Neither calculated nor measured, every value below is a machine-learned model's estimate of what the named method would find. Some random noise has been added.

ML-estimated HSE06 predicts the binding energy of the complex (positive means attraction) for neutral defects for the complex formed by a Se substitutional and an Y substitutional (Se_Ge–Y_Ge) in diamond-cubic Ge (No. 227) to be about 2.46 eV.
ML-estimated HSE06 predicts the binding energy (positive if they attract) (between neutral defects) for the Zn–Ba complex (Zn_Si–Ba_Si) in zinc-blende Si0.5Ge0.5 (F-43m, no. 216, an ordered alloy) to be 0.7 eV.
Note that the ML-estimated HSE06 binding energy (positive if they attract) (between neutral defects) for Cu on Si's site next to interstitial Zn in diamond cubic Si (Fd-3m) is about 2.21 eV.
For an O–Zn defect pair (O_Si–Zn_Si) in zinc blende SiGe (F-43m, ordered alloy phase), the complex binding energy for neutral defects (energy cost of separating the pair) expected from ML-estimated HSE06 is about 1.5 eV.
For reference, the ML-estimated HSE06 interstitial binding energy (relative to the existing neutral cluster and a distant neutral interstitial, positive if bound) for an extra Au atom between lattice sites attached to a vacancy decorated with two Te on adjacent substitutional sites in diamond cubic Si is 3.4 eV.
Our ML-estimated HSE06 estimate of the binding energy (positive if they attract) (between neutral defects) for substitutional aluminum paired with substitutional vanadium in Si-I is 0.9 eV.
Question: For a single Zn4V defect in diamond cubic Si with a single Co interstitial attached (remark: all defects neutral), what is the incremental interstitial binding energy in ML-estimated HSE06? Answer: about 1.9 eV.
